Estimates, from a fitted model

# ML-estimated formation enthalpy [eV/atom]
Bi5Ru2O12, -1.23
In2AgBrS3, -0.70
Y3AlS6 (Cmc2_1, orthorhombic), -2.13
gold(I) fluoride, -0.55
MoCl6, -0.88
TiCo2Bi, -0.22
Pr2Ce2O7, -3.74
La2MnCl3, -1.93
V2Te5, -0.33
RbZn3As3O11, -1.73
Fe2ScS2, -1.05
KIF4, -2.00
BaP2N4, -1.07
B6.03Ge0.06La (Pm-3m, cubic), -0.55
SrBe13 (Fm-3c, cubic), -0.04
DyS2Tl, -1.66
CsHf3O4, -2.79
CoIrO3, -1.08
TiInO4, -2.59
cadmium peroxide, -0.84
Fm-3m TlAs, -0.01
Eu2Mn2Sn2Se9, -1.05
CeHg3, -0.44
Rh3Zr5, -0.67